Surrogate-model predictions

## tetragonal Zr5Te4(110) on a cubic CdTe(110) substrate
ML-predicted r2SCAN+rVV10 results
remark: this method failed a lab check: work of separation
ideal work of separation (W_sep): 0.46 J m⁻²

## P-3m1 Ag2F(10-10) on I-42d CuInS2(110)
ML-predicted r2SCAN+rVV10 results
remark: this method failed a lab check: work of separation
ideal work of separation (W_sep): 1.21 J m⁻²

## rhombohedral perovskite LaCuO3(11-20) on a tetragonal CoPt(001) substrate
ML-predicted r2SCAN+rVV10 results
ideal work of separation (W_sep): 3.29 J m⁻²

## face-centered cubic Pb(110) on a 3C-Ag(110) substrate
ML-predicted r2SCAN+rVV10 results
ideal work of separation (W_sep): 1.52 J m⁻²

## orthorhombic ScSi(010) on an orthorhombic CaBr2(110) substrate
ML-predicted r2SCAN+rVV10 results
remark: this method failed a lab check: work of separation
ideal work of separation (W_sep): 0.45 J m⁻²

## Pm-3m LaMg(100) on R-3m Ba2NF(0001)
ML-predicted r2SCAN+rVV10 results
remark: this method failed a lab check: work of separation
ideal work of separation (W_sep): 0.93 J m⁻²

## Fm-3m ThSe(100) on P63/mmc Ti3Al(10-10)
ML-predicted r2SCAN+rVV10 results
ideal work of separation (W_sep): 2.24 J m⁻²

## body-centered cubic V(110) on a monoclinic MoO2(100) substrate
ML-predicted r2SCAN+rVV10 results
ideal work of separation (W_sep): 4.05 J m⁻²

## monoclinic ZnV2O6(001) on a rhombohedral CdCl2(0001) substrate
ML-predicted r2SCAN+rVV10 results
ideal work of separation (W_sep): 0.22 J m⁻²

## C2/m TaSb2(10-1) on C2/c LiTa3O8(010)
ML-predicted r2SCAN+rVV10 results
remark: this method failed a lab check: work of separation
ideal work of separation (W_sep): 0.48 J m⁻²

## cubic CsPbCl3(100) on a cubic ZnGa2O4(100) substrate
ML-predicted r2SCAN+rVV10 results
ideal work of separation (W_sep): 1.12 J m⁻²

## Cmcm TiSi2(010) on Pm-3m RuAl(110)
ML-predicted r2SCAN+rVV10 results
ideal work of separation (W_sep): 4.4 J m⁻²